A machine-learned model estimated all of the following values to approximate the stated functional; they are not calculations or measurements. Some random noise has been added.

The interfacial segregation energy (energy at the preferred interface site, taking the semiconductor interior as zero) that ML-predicted r2SCAN assigns to a single Bi atom replacing Ge at the interface that Ge(110) forms with Hf (remark: an idealized interface) is -0.9 eV.
Our ML-predicted r2SCAN estimate of the segregation energy (energy change on moving the dopant from inside the semiconductor to its most stable interface site) for the Ti2Cu3/Si(110) heterointerface hosting the S-on-Si substitution (remark: an idealized interface) is about -2.5 eV.
The ML-predicted r2SCAN segregation energy per dopant atom for an interstitial Au atom at the junction of V3Pd and Si(111) (remark: an idealized interface) is -3.4 eV.
According to ML-predicted r2SCAN, the best-site segregation energy (interface minus semiconductor interior) for a single Hf interstitial at the boundary between Si(001) and a film of YB2 (remark: an idealized interface) equals -2.6 eV.
We consider the Ta interstitial at the boundary between Si(001) and a film of NbC (remark: an idealized interface), for which the ML-predicted r2SCAN interface segregation energy is -1.8 eV.
Result for substitutional Be on the Ge site at the interface between RhSi and Ge(001) (remark: an idealized interface), ML-predicted r2SCAN level, segregation energy (best interface site versus semiconductor bulk, negative values favour pile-up): -0.8 eV.
The ML-predicted r2SCAN result for the segregation energy (minimum dopant energy over interface sites minus its energy within the semiconductor) of the As_Ge substitutional defect at the interface that Ge(001) forms with MoSi2 (MoSi2 type) (remark: an idealized interface) is -1.4 eV.
Going by ML-predicted r2SCAN, the bulk-to-interface segregation energy for the B_i defect at the interface of SiGe(001) with an overlayer of Ti5Si3 (remark: an idealized interface) should be -4.7 eV.
Note that the ML-predicted r2SCAN segregation energy (negative when the best interface site is more stable than a site inside the semiconductor) for As on the Si sublattice where Ti5Ge3 (Mn5Si3 type) meets SiGe(110) (remark: an idealized interface) is about -1.2 eV.
Based on ML-predicted r2SCAN, the solute segregation energy (energy with the dopant at its preferred interface site less that with it in the semiconductor) for Te on a host lattice site where Y (hcp) meets Ge(001) (remark: an idealized interface) is estimated at about -3.46 eV.
With ML-predicted r2SCAN, the segregation energy per atom (most stable interface position minus a position inside the semiconductor) for an extra Li atom between lattice sites at the junction of V5Si3 and SiGe(001) (remark: an idealized interface) is -1.26 eV.
